# Machine-learning estimates for real and hypothetical materials

According to ML-HSE06, HfMoPbO6 (Pnma) (remark: without LO-TO splitting) has an ω_max(Γ) of 940 1/cm.